Q: What does ML-DFT-r2SCAN give for HfTaTi8Zn3In5 (space group P-3m1, #164)?
A: The interband ε2 at 0.5 eV is 59.

Q: What does ML-DFT-r2SCAN give for Co4Au5Ga (space group P-1, #2)?
A: The interband ε2 at 0.5 eV is 85.